Approximate values from a learned model for known or invented materials (not first-principles results).

Calculations on Au3Cu3Pt7V3Y2 (P6_3/mmc) with ML-r2SCAN yield a plasma energy ħω_p of 2.38 eV.
Calculations on GdO3Sc (100) (Pnma) with ML-r2SCAN yield a valence band maximum below the vacuum level of 6.08 eV.
With ML-r2SCAN+U, we obtain for FeO2 (Imm2) an electron effective mass of 2.05 m_e.
Calculations on ZrOs2 on β-Ga2O3(001) with ML-r2SCAN with HSE06 band edges (remark: this method failed a lab check) yield a φ_Bn of 0.05 eV.
Calculations on La16Bi16O47Se (P1) with ML-HSE06 yield an estimated bandgap energy of 3.08 eV.
With ML-r2SCAN, we obtain for H solute in Ti at 700 K a grain-boundary segregation free energy ΔG_seg of 0.01 eV.
With ML-r2SCAN+rVV10 with HSE06 band edges, we obtain for O on Br's site in KInBr3 (P-3) (in the growth that favours it most) (remark: further charges may be stable) a formation energy with the Fermi level at midgap of 1.63 eV.
Calculations on BaHf0.5Ge0.5O3/LaGa0.25Sc0.75O3 on NdScO3(001) with an ML model of a dielectric-dependent hybrid with spin–orbit coupling (remark: this method failed a lab check) yield an E_v(BaHf0.5Ge0.5O3) - E_v(LaGa0.25Sc0.75O3) of -0.36 eV.